These calculated values have been blurred a little, so none is exact.

Q: What is the approximate HSE Ec − ε(0/2-) for Sn on Hf's site next to Sr on Hf's site in monoclinic HfO2 (P21/c) (remark: the host may rearrange around Sn_Hf–Sr_Hf(0))? A: 3.85 eV.
The entry for a defect pair of La incorporated on the Zr sublattice and Sr incorporated on the Hf sublattice in monoclinic HfZrO4 (Pc, no. 7, alloy with ordered site occupancy) records the approximate HSE Ec − ε(0/-) as about 4.80 eV.
Note that the approximate HSE Ec − ε(+/0) for Hf on Si's site next to interstitial O in α-quartz SiO2 (P3221) (remark: Hf_Si–O_i(+1) is lower with its parts further apart) is about 6.6 eV.
The approximate HSE number for the Ec − ε(0/-) of a defect pair of substitutional C and substitutional In in Si is 1.19 eV.
